crystal & symmetry & functional & predicted band-gap energy [eV] \\
\hline
Sr2Ga & Cmcm & ML-DFT (r2SCAN) & 0.00 \\
orthorhombic ordered CsBr0.8Cl0.2 & No. 71 & ML-r2SCAN+rVV10 & 4.91 \\
monoclinic Mn4P3 & No. 12 & ML-DFT-PBEsol & 0.00 \\
CoRuZnGa & F-43m & ML-DFT (r2SCAN) & 0.00 \\
YPdGa4 & Cmcm & ML-DFT (r2SCAN) & 0.00 \\
SnTeO & P3m1 & ML-optB86b-vdW & 0.00 \\
orthorhombic SrZnTe2O7 & No. 40 & ML-DFT (r2SCAN) & 2.55 \\
monoclinic LaCa2Ni3 & No. 12 & ML-r2SCAN+rVV10 & 0.00 \\
orthorhombic Zr4V5Cu2Pt2 & No. 69 & ML-DFT (r2SCAN) & 0.00 \\
rhombohedral SrPdRu2In4 & No. 166 & ML-DFT (r2SCAN) & 0.00 \\
tetragonal Co2MnFeS4 & No. 82 & ML-DFT (r2SCAN) & 0.40 \\
tetragonal YPdCuGe2 & No. 119 & ML-DFT (r2SCAN) & 0.00 \\